Task: estimate the ML-r2SCAN with HSE06 band edges result for a Mg-on-Nb antisite in MgNb2O6 (magnesium metaniobate) (space group C2/m) (remark: further charges may be stable).
Answer: transition level below conduction band (0/-1) 3.1 eV

Task: estimate the ML-HSE06 result for a N vacancy defect in MgSnAsN (space group I212121) (remark: further charges may be stable).
Answer: transition level below conduction band (0/-1) 0.1 eV

Q: What does ML-DD-RSH-CAM give for a N atom occupying an O lattice site in Bi3(TeO6)(BO3) (space group P63) (remark: further charges may be stable)?
A: The transition level below conduction band (0/-1) is 3.1 eV.

Task: estimate the ML-HSE06 result for a Zn vacancy defect in ZnZrN2 (space group P63/mmc) (remark: further charges may be stable).
Answer: transition level below conduction band (0/-1) 2.6 eV

Task: estimate the ML-r2SCAN with HSE06 band edges result for a Te atom occupying a Si lattice site in Cu2CdSiSeO3 (space group Cm) (remark: further charges may be stable).
Answer: transition level below conduction band (0/-1) 0.4 eV

Q: What does ML-DD-RSH-CAM give for N on O's site in SrAgAsO4 (space group Cmcm) (remark: further charges may be stable)?
A: The transition level below conduction band (0/-1) is 2.1 eV.

Task: estimate the ML-r2SCAN with HSE06 band edges result for a Zr atom occupying a Ti lattice site in TiPtO4 (space group P-1) (remark: further charges may be stable).
Answer: transition level below conduction band (0/-1) 0.2 eV

Q: What does ML-r2SCAN with HSE06 band edges give for La on Fe's site in Fe7RhF24 (space group P42/mmc) (remark: further charges may be stable)?
A: The transition level below conduction band (0/-1) is 0.2 eV.

Task: estimate the ML-r2SCAN+rVV10 with HSE06 band edges result for a Li atom occupying a Mg lattice site in MgCd3Te4 (space group Amm2) (remark: further charges may be stable).
Answer: transition level below conduction band (0/-1) 1.9 eV

Task: estimate the ML-DD-RSH-CAM result for an O vacancy defect in MoO3 (molybdic anhydride) (space group R-3c) (remark: further charges may be stable).
Answer: transition level below conduction band (0/-1) 0.5 eV

Q: What does ML-r2SCAN with HSE06 band edges give for a Sb atom occupying a Ge lattice site in krieselite (Al2GeO4F2) (remark: further charges may be stable)?
A: The transition level below conduction band (0/-1) is 1.7 eV.

Q: What does ML-HSE06 give for an In vacancy defect in Cu2InSbS4 (space group Cmc21) (remark: further charges may be stable)?
A: The transition level below conduction band (0/-1) is 1.3 eV.

Q: What does ML-r2SCAN+rVV10 with HSE06 band edges give for N on Se's site in BaB2Se4 (space group Cccm) (remark: further charges may be stable)?
A: The transition level below conduction band (0/-1) is 1.6 eV.

Q: What does ML-r2SCAN with HSE06 band edges give for an Ag vacancy defect in Ag2AlInO4 (space group P-3m1) (remark: further charges may be stable)?
A: The transition level below conduction band (0/-1) is 1.8 eV.

Task: estimate the ML-HSE06 result for an Al atom occupying a Ge lattice site in GeO2 (germanium(IV) oxide) (space group P42/mnm) (remark: further charges may be stable).
Answer: transition level below conduction band (0/-1) 3.3 eV

Task: estimate the ML-r2SCAN with HSE06 band edges result for an In atom occupying a Sn lattice site in Sr2Sn (space group Pnma) (remark: further charges may be stable).
Answer: transition level below conduction band (0/-1) 0.3 eV

Task: estimate the ML-HSE06 result for a Hf atom occupying a W lattice site in WS2 (tungsten(IV) sulfide) (space group R3m) (remark: further charges may be stable).
Answer: transition level below conduction band (0/-1) 1.5 eV

Q: What does ML-HSE06 give for a vanadium atom occupying an As lattice site in PtSi3As2 (space group P1) (remark: further charges may be stable)?
A: The transition level below conduction band (0/-1) is 0.4 eV.

Task: estimate the ML-r2SCAN+rVV10 with HSE06 band edges result for an In vacancy defect in AgMg2InTe4 (space group I-42m) (remark: further charges may be stable).
Answer: transition level below conduction band (0/-1) 1.1 eV

Task: estimate the ML-r2SCAN+rVV10 with HSE06 band edges result for H in an interstitial position in Cu3NbTe4 (space group P-43m) (remark: further charges may be stable).
Answer: transition level below conduction band (0/-1) 0.7 eV

Task: estimate the ML-HSE06 result for a F atom occupying a S lattice site in CuInS2 (copper indium disulfide) (space group P-4m2) (remark: further charges may be stable).
Answer: transition level below conduction band (0/-1) 0.0 eV

Task: estimate the ML-r2SCAN+rVV10 with HSE06 band edges result for a Co atom occupying a Mg lattice site in MgZn3Te4 (space group P-43m) (remark: further charges may be stable).
Answer: transition level below conduction band (0/-1) 0.7 eV

Q: What does ML-HSE06 give for a Ra-on-Au antisite in RaAu2O4 (space group I41/a) (remark: further charges may be stable)?
A: The transition level below conduction band (0/-1) is 1.9 eV.

Q: What does ML-r2SCAN+rVV10 with HSE06 band edges give for a Hg vacancy defect in HgGa4P4S (space group R3m) (remark: further charges may be stable)?
A: The transition level below conduction band (0/-1) is 1.8 eV.